Surrogate-model predictions

surrogate DFT-r2SCAN run on HfO2 (P21/c), As migration by the interstitial mechanism, monoclinic, charge +1 finished: migration barrier = 2.8 eV
surrogate DFT-HSE06 run on c-boron monoarsenide, As(B)-Nb(B) pair (remark: shallow levels aren't counted) finished: transition level ε(3+/2+) measured from the VBM = 0.08 eV
ML-estimated DFT-r2SCAN run on tungsten(IV) selenide (P63/mmc), interstitial S (S(i)) diffusion, bulk 2H, doubly positive finished: migration barrier = 1.2 eV
ML-DFT-HSE06 run on ordered Hf0.5Zr0.5O2 (Pc), Al(Hf)-Se(O) pair, compositionally ordered alloy finished: pairing energy for Fermi level at the conduction band minimum (> 0 is attractive) = 0.93 eV
ML-estimated DFT-r2SCAN run on Cu2O (Pn-3m), As migration by the interstitial mechanism, cuprite, charge +1 finished: migration barrier = 0.59 eV
surrogate DFT-HSE06 run on sapphire (aluminium oxide), Ca(Al)-Li(Al) pair (remark: shallow levels aren't counted) finished: transition level ε(-/2-) measured from the VBM = 2 eV
ML-predicted DFT-HSE06 run on CuAu-I ordered InGaAs2 (P-4m2), Mo on In's site next to interstitial Be, an ordered alloy finished: pairing energy for Mo(In)× + Be(i)•• → (Mo(In)-Be(i))•• (> 0 is attractive) = 0.23 eV
ML-predicted DFT-HSE06 run on carborundum (F-43m), interstitial N (N(i)) diffusion, 3C, triply positive finished: migration barrier = 2.9 eV
estimated DFT-HSE06 run on gallium(III) phosphide, N(P)-Mn(i) pair finished: pairing energy for N(P)× + Mn(i)× → (N(P)-Mn(i))× (> 0 is attractive) = 0.37 eV
ML-estimated DFT-HSE06 run on h-boron nitride, Fe(B)-Sn(B) pair finished: pairing energy for neutral defects (> 0 is attractive) = 1.71 eV
surrogate DFT-r2SCAN run on TiN (Fm-3m), He migration by the interstitial mechanism, rock-salt finished: migration barrier = 0.66 eV
ML-estimated DFT-r2SCAN run on germanium, diffusion of the Si(Ge)-V(Ge) complex, doubly negative finished: migration barrier = 1.27 eV